Surrogate-model predictions

When B on Si's site next to interstitial Cr in 4H-SiC (P63mc) is calculated with surrogate HSE06 (remark: shallow levels aren't counted), the (0/+) level relative to the valence band maximum is 1.75 eV.